Properties predicted by machine learning for known or invented materials:

We ran ML-r2SCAN+U on orthorhombic TaCo2MoWO9 [Cmm2, #35] and found that its 33 component of the elastic stiffness tensor in Voigt notation is 375 GPa.
We ran ML-DFT (r2SCAN) on hexagonal Nd3CoAlS7 [P63, #173] and found that its 33 component of the elastic stiffness tensor in Voigt notation is 94 GPa.
We ran ML-DFT (r2SCAN) on triclinic BiCrTaO4 [P-1, #2] and found that its 33 component of the elastic stiffness tensor in Voigt notation is 144 GPa.
When tetragonal V4Ru5Zn [P4/mmm, #123] is calculated with ML-DFT (r2SCAN), the 33 component of the elastic stiffness tensor in Voigt notation is 372 GPa.
We ran ML-DFT (r2SCAN) on tetragonal ordered Sr5Al1.5InGa4.5Sn6 [P-4m2, #115] and found that its 33 component of the elastic stiffness tensor in Voigt notation is 76 GPa.
When orthorhombic TaCoNiIr [Pmmm, #47] is calculated with ML-DFT (r2SCAN), the 33 component of the elastic stiffness tensor in Voigt notation is 415 GPa.
When tetragonal LiSr2SnN [P4/mmm, #123] is calculated with ML-r2SCAN+rVV10, the 33 component of the elastic stiffness tensor in Voigt notation is 106 GPa.
We ran ML-DFT (r2SCAN) on CaMn2Al5Au [P41] and found that its 33 component of the elastic stiffness tensor in Voigt notation is 135 GPa.
We ran ML-DFT (r2SCAN) on YRu2Mg2P [P4/mmm] and found that its 33 component of the elastic stiffness tensor in Voigt notation is 135 GPa.
We ran ML-r2SCAN+rVV10 and PBEsol+U on tetragonal MgCa3Te4 [P-4m2, #115] and found that its 33 component of the elastic stiffness tensor in Voigt notation is 32 GPa.
We ran ML-DFT (r2SCAN) on rhombohedral Ni6PdAgAu2 [R3, #146] and found that its 33 component of the elastic stiffness tensor in Voigt notation is 250 GPa.
We ran ML-DFT (r2SCAN) on orthorhombic Hf3S2 [Pnma, #62] and found that its 33 component of the elastic stiffness tensor in Voigt notation is 245 GPa.
When hexagonal La3IrMg3Si2 [P-62m, #189] is calculated with ML-DFT (r2SCAN), the 33 component of the elastic stiffness tensor in Voigt notation is 107 GPa.
When tetragonal EuNi2As2 [I4/mmm, #139] is calculated with ML-DFT (r2SCAN), the 33 component of the elastic stiffness tensor in Voigt notation is 121 GPa.
When LaTi2Al2Si [P4/mmm] is calculated with ML-DFT (r2SCAN), the 33 component of the elastic stiffness tensor in Voigt notation is 148 GPa.
We ran ML-r2SCAN+rVV10 on SnIrSe3 [P21/m] and found that its 33 component of the elastic stiffness tensor in Voigt notation is 54 GPa.
We ran ML-DFT (r2SCAN) on monoclinic Hf5TiN3 [P2/m, #10] and found that its 33 component of the elastic stiffness tensor in Voigt notation is 360 GPa.
When tetragonal La2Ni3RuCu4 [P-4m2, #115] is calculated with ML-DFT (r2SCAN), the 33 component of the elastic stiffness tensor in Voigt notation is 162 GPa.
When orthorhombic ordered Ta0.5Nb0.5W7 [Cmmm, #65] is calculated with ML-DFT (r2SCAN), the 33 component of the elastic stiffness tensor in Voigt notation is 497 GPa.
We ran ML-r2SCAN+rVV10 on orthorhombic Lu8GeBi7Te3Se2 [Cmmm, #65] and found that its 33 component of the elastic stiffness tensor in Voigt notation is 107 GPa.
When tetragonal Ag2MnSnSe4 [I-42m, #121] is calculated with ML-DFT (r2SCAN), the 33 component of the elastic stiffness tensor in Voigt notation is 64 GPa.
We ran ML-r2SCAN+rVV10 on NiCuTe [P-3m1] and found that its 33 component of the elastic stiffness tensor in Voigt notation is 69 GPa.
When tetragonal TaInMn6 [P4/mmm, #123] is calculated with ML-DFT (r2SCAN), the 33 component of the elastic stiffness tensor in Voigt notation is 137 GPa.
We ran ML-DFT (r2SCAN) on hexagonal Zr3RhIn3Al2 [P-62m, #189] and found that its 33 component of the elastic stiffness tensor in Voigt notation is 177 GPa.